Rough figures, taken from calculations and perturbed at random.

The approximate HSE06 with spin–orbit coupling functional places the electron barrier from the first layer into the second for an In₀.₇₅Al₀.₂₅As₀.₅P₀.₅/InAs₀.₂₅P₀.₇₅ heterostructure (substrate: InP(110)) at -0.23 eV.
Density functional theory with approximate r2SCAN+rVV10 puts the work of separation for a Ta₃S₂(010) [Aem2]/BaH₂(100) [Pnma] junction (remark: this method failed a lab check: work of separation) at 1.02 J/m².
Note that the approximate r²SCAN migration barrier (in all three dimensions) for Brᵢ migration in magnesium oxide (MgO) (q=-1) is 1.71 eV.
For the Sb-on-N substitutional defect at the interface of Al₀.₂₅Ga₀.₇₅N on (0001)-oriented GaN (2.85×10¹⁴ atoms/cm²), approximate HSE gives the partition energy (inside Al0.25Ga0.75N less inside GaN) as 0.35 eV.
Question: For a N_O-v_O pair in hexagonal lanthanum oxide (remark: a level of N_O–v_O may be missing), what is the transition level above valence band (-2/-3) in approximate HSE? Answer: about 5.9 eV.
Q: What is the approximate r2SCAN+rVV10 with HSE06 band edges hole barrier from the lower sheet into the upper for LaOI on HfNCl (remark: this method failed a lab check: barrier for holes)? A: -0.60 eV.
This section concerns an InGaN₂(100) [Pmc2₁] [wurtzite (11-20)]/CuAlO₂(101̄0) [P6₃/mmc] heterostructure, whose valence offset (film less substrate) in approximate r2SCAN+rVV10 with HSE06 band edges is 2.0 eV.
For cobalt containing dissolved indium at 800 kelvin, the segregation energy at the deepest site expected from approximate r²SCAN is about -1.04 eV.
Q: What is the approximate r²SCAN free energy of segregation to grain boundaries for copper containing dissolved tin at 650 kelvin? A: -0.82 eV.
[approximate r2SCAN (VASP, relaxed, cutoff ev: 400)] The shift of the electron barrier for substitutional C on Si site 6 (4 Ti, 1 Ge and 1 Si neighbors) in the amorphous Ti₀.₅₀(Si,Ge)0.50 contact layer on Si₀.₅Ge₀.₅ (sample 12) is 0.01 eV.
Estimated binding energy (positive if they attract) (C_O(-2) + La_Zr(-1) → C_O–La_Zr(-3)) for C on O's site next to La on Zr's site in HfZrO4 (Pc, an ordered alloy) (approximate HSE): about -1.05 eV.
Property: electron barrier; system: Cmcm SrSn(010) on F-43m GaSb(111)A (remark: this method failed a lab check: a barrier's change between two metals on one substrate); approximate r2SCAN+rVV10 with HSE06 band edges value: about 0.4 eV.
The entry for the Al-on-Ga substitutional defect at the interface of InAs on (001)-oriented GaSb (1.33×10¹⁴ atoms/cm²) records the approximate HSE segregation energy (from the interior of GaSb) as about -0.06 eV.
